Estimates, from a fitted model

Table. ML-estimated fundamental band gap [electron volts].
Li0.15Ag2.85SBr: 1.3
Co3NaBa2S5: 0.74
AgSrBS3: 2.8
Ho0.95Bi0.05PO4: 7.2
ZrTe3.45As1.55: 0.51
Sn0.98Mn0.02O2: 3.7
STe2Zn3: 2.4
WRhGaO6: 1.9
ordered TlAlSe0.5S1.5: 2.5
Zr2TeN2: 1.6
Ca2Sb1.94P0.06O2Se3: 1.5
In0.6La0.4N: 1.6
Al0.96B0.04N: 6.0
Zn2RbBCl2S3: 4.9
K10Be2Ag3Sb3F26: 4.0
In0.86Ga0.1As0.9P0.14: 0.64
Ga3SbN2: 0.9
Rb0.03K1.97Cd3Te4: 2.2
InAl2N3: 3.5
Na0.95K0.05P: 1.5
KBTe2 (R-3m): 2.0
GeTe0.9O0.1 (R3m): 0.68
Bi2Te2.81Se0.19: 0.19
CuTi1.4Sn0.6S4: 0.51